These calculated values have been blurred a little, so none is exact.

The approximate HSE06 with spin–orbit coupling value of the conduction band offset of Al0.1875Ga0.8125P with respect to GaAs0.5P0.5 for the GaP0.5As0.5–Ga0.8125Al0.1875P heterointerface grown on GaP(001) is about 0.05 eV.
The approximate r²SCAN+rVV10 with HSE06 band edges prediction for the conduction band offset of WSSe with respect to MoSe2 of 1L-WSSe/1L-MoSe2 is about 0.68 eV.
Going by approximate r²SCAN with HSE06 band edges, the barrier height ΦBn for a Hf2Au/ZnSe (110) Schottky junction (remark: this method failed its lab check) should be about 0.65 eV.
The table lists the approximate HSE acceptor ionization energy (-/0) for Be on Al's site next to a vacancy of N in wurtzite AlN (P63mc) as about 4.92 eV.
Based on approximate r²SCAN (VASP, unrelaxed), the segregation energy relative to the bulk for Se substituting for Si at site 1, coordinated by 3 Ge and 1 Si, in an amorphous Ti0.50(Si,Ge)0.50 contact layer on Si0.5Ge0.5 (wide sample 6) is estimated at -1.5 eV.
The lowest total energy found for defects 4.49 Å apart minus that of the nearest pair in the 0 charge state that approximate r²SCAN assigns to the (F_O–Zn_Ga) defect complex in beta-gallium oxide is 0.63 eV.
Approximate r²SCAN puts the (+/2+) double donor level above the valence band for the (S_Si–V_Si) defect complex in silicon (remark: at or just beyond a band edge in HSE06) at 0.2 eV.
For a film of LuVO4 (100) on cubic HfO2 (111), approximate r²SCAN+rVV10 with HSE06 band edges gives the valence band offset of LuVO4 with respect to HfO2 as -0.5 eV.
Property: valence band offset of Hg0.625Mg0.375Se with respect to ZnTe; system: the Mg0.375Hg0.625Se–ZnTe heterointerface grown on GaSb(110); approximate HSE06 with spin–orbit coupling value: -0.7 eV.
We report the approximate r²SCAN+rVV10 with HSE06 band edges valence band offset of BaTiO3 with respect to Al2TiO5 for a film of orthorhombic BaTiO3 (010) on Al2TiO5 (010) as about 0.52 eV.
Going by approximate r²SCAN, the E_seg (from bulk Si) for Ga incorporated on Ge or Si sites at the boundary between the Ge layer and the underlying Si(110) (sheet concentration of 0.8×10¹⁴ atoms/cm²) should be about -0.37 eV.
Within approximate HSE, the binding energy for neutral defects (> 0 is attractive) for the (Ba_Hf–S_O) defect complex in monoclinic hafnium oxide (remark: the host may rearrange around Ba_Hf(0)) comes to about 3.2 eV.
Approximate HSE06 with spin–orbit coupling predicts the valence band offset of Al0.3125Ga0.6875N with respect to GaN for the Ga0.6875Al0.3125N–GaN heterointerface grown on GaN(0001) (remark: this method failed a lab check: barrier for holes) to be about -0.21 eV.
System: Sn incorporated on Ga or In sites at the In0.25Ga0.75N/GaN(0001) heterojunction interface (sheet concentration of 2.85×10¹⁴ atoms/cm²); functional: approximate r²SCAN; interface segregation energy with respect to a bulk-like site in GaN: about -0.27 eV.
If you need the (0/+) donor level above the valence band for the (La_Hf–H_i) defect complex in HZO (Pc, #7, ordered mixed crystal), approximate PBE0 gives about 1.1 eV.
According to approximate r²SCAN, the free energy of grain boundary segregation for Hg in hcp Co at 500 K equals -0.4 eV.
The GB segregation energy at the energetically preferred site obtained with approximate r²SCAN for Mn-doped Ta at 400 K is -0.68 eV.
